# Values estimated by a neural network for known or invented materials (not first-principles results)

According to ML-r2SCAN with HSE06 band edges, H_{i} in BaCu6Ge2S8 [#57] (in the growth that favours it most) (remark: further charges may be stable) has a formation energy at the VBM for charge state -1 of 2.98 eV.
According to ML-r²SCAN, Ba2PtPuO6 (barium platinum plutonium oxide) [#12] has a hole mass parallel to the c-axis of 1.38 m₀.
According to ML-r²SCAN, BaTaF7 (barium tantalum fluoride) [#11] has a predicted minimum vertical band gap in the presence of SOC of 6.33 eV.
According to ML-r²SCAN, Ca8InGeAu4 [#166] has a volume-normalized absorption cross section of a small nanosphere in water (700–1350 nm) of 6.18 μm²/μm³.
According to ML-r²SCAN, Ba4Li2LaMg7As4 [#6] has a phonon free energy at 1000 K of -431 meV per atom.
According to ML-r²SCAN, YFe3SnSb12Pt9 [#2] has a magnetic moment per atom of 0.000 μ_B/atom.
At the ML-r²SCAN level, Sn3RhGe3V2 [#174] shows a ρλ product along the best axis of 21.3 ×10⁻¹⁶ Ω m².
According to ML-r²SCAN, Ca2MgSn [P4/mmm] has an ε″ (interband, 2 eV) of 18.5.
At the ML-r²SCAN level, Ca2AuGa3 intermetallic [#166] shows a stiffness coefficient c12 of 39 GPa.
At the ML-r²SCAN level, Gd3CoAl3Ga2 intermetallic [#189] shows a B/G ratio of 1.37.
At the ML-r²SCAN level, Ba16CuIr3Pd2C2 [#164] shows a total density of states (TDOS) at E_F of 0.586 per eV per atom.
At the ML-r²SCAN level, RhPtGe4 [P4/mmm] shows an unscreened Drude plasma frequency ħω_p of 5.53 eV.